Properties predicted by machine learning for known or invented materials:

Formula, Symmetry, System, Functional, Remark, Result
"amorphous bismuth barium hafnium oxide (Ba/(Bi+Ba+Hf) = 0.28, Hf/(Bi+Ba+Hf) = 0.11)", -, -, ML-r2SCAN+rVV10, a learned potential made the glass, density 7.32 g/cm³
"HfO2/crystalline Hf3V interface, interfacial oxygen 7 nm⁻²", -, -, ML-DFT (r2SCAN), a learned potential made the glass; this method failed a lab check, effective work function 3.54 eV
Sr3Ta2O7, I4/mmm, (001) surface, ML-DFT (r2SCAN), -, work function 2.27 eV
Gd2TiSe5, Pnma, "neutral Ti vacancy, Ti-rich", ML-DFT (r2SCAN), -, formation energy 5.56 eV
BaGe on AlN(0001), -, -, ML-r2SCAN with HSE06 band edges, this method failed a lab check, electron barrier 1.57 eV
"a-As-S-Se-Ge (34 at.% S, 18 at.% Se and 13 at.% Ge, balance As)", -, -, ML-DFT (r2SCAN), a learned potential made the glass, static dielectric constant 9.1
Cr2PbK2O8, R-3m, -, ML-DFT (r2SCAN), -, formation energy -2.00 eV per atom
MgF2(110) covered by RuAl(110), -, -, ML-r2SCAN+rVV10 with HSE06 band edges, -, electron barrier 2.86 eV
AuZnAgSiTe4, I-4, -, ML-hybrid DFT (HSE06), -, estimated band gap 0.93 eV
fcc copper, -, dilute P impurity, ML-DFT (r2SCAN), -, heat of solution from its element 0.19 eV
LaY on amorphous ZrO2, -, -, ML-DFT (r2SCAN), a learned potential made the glass, unrelaxed work of separation 4.23 J/m²
"amorphous aluminum titanium yttrium oxide (Ti/(Al+Ti+Y) = 0.32, Y/(Al+Ti+Y) = 0.14)", -, -, ML-DFT (r2SCAN), a learned potential made the glass, static dielectric constant 15.3